Estimates for ideal, clean interfaces

| Compound | Theory | Remark | Work of separation [J/m2] |
|---|---|---|---|
| Cmcm YGe3(001) on P63mc InN(0001)A | surrogate r2SCAN+rVV10 | this method failed a lab check: work of separation | 2.22 |
| HoMg(110)/Ca2Al2O5(010) | surrogate r2SCAN+rVV10 | this method failed a lab check: work of separation | 2.19 |
| CuAu3(100)/Cu3NbSe4(100) | surrogate r2SCAN+rVV10 | this method failed a lab check: work of separation | 1.37 |
| film of Li(110) on C49-structured TiSi2(001) | surrogate r2SCAN+rVV10 | this method has passed no lab check, and failed one on pairs that react | 1.85 |
| AuSn4(001)/hexagonal BN(0001) | surrogate r2SCAN+rVV10 | this method failed a lab check: work of separation | 0.3 |
| Ti5Al2C3(0001)/B6P(01-12) | surrogate r2SCAN+rVV10 | this method failed a lab check: work of separation | 5.32 |
| CaTiO3(001)/CuBr(110) | surrogate r2SCAN+rVV10 | - | 0.79 |
| tetragonal BaTiO3(110)/BaSnO3(110) | surrogate r2SCAN+rVV10 | - | 3.1 |
| TiTe2(0001)/BaO(100) | surrogate r2SCAN+rVV10 | this method failed a lab check: work of separation | 0.42 |
| ZrN(100)/Te2SO7(010) | surrogate r2SCAN+rVV10 | this method failed a lab check: work of separation | 1.27 |
| Ti3O(0001)/BaSnF6(11-20) | surrogate r2SCAN+rVV10 | this method failed a lab check: work of separation | 3.74 |
| NiS(02-21)/Sc2C(0001) | surrogate r2SCAN+rVV10 | - | 4 |
| In2Ge2O7(110)/MgF2(100) | surrogate r2SCAN+rVV10 | - | 0.79 |
| Au(001) on TiAl-ended Ti3AlC(001) (antiperovskite structure) | surrogate r2SCAN+rVV10 | this method has passed no lab check, and failed one on pairs that react | 3.18 |
| WC(10-10)/Os(10-10) | surrogate r2SCAN+rVV10 | - | 5.5 |
| ThTe(110)/NiAl(110) | surrogate r2SCAN+rVV10 | - | 2.1 |